Properties predicted by machine learning for real and hypothetical materials:

Crystal & Method & Remark & Result \\
\hline
platinum(001)/platinum silicide (210) (MnP type) stack & ML-r2SCAN+rVV10 & this method failed a lab check & work of interfacial separation per unit area 3.9 J/m2 \\
amorphous SiO2/HfO2 with a mixed-oxide dipole layer (50% Nd, 50% Ta) & ML-r2SCAN meta-GGA & a learned potential made the glass; this method failed a lab check; the HfO2 is largely crystalline & threshold voltage shift -0.30 V \\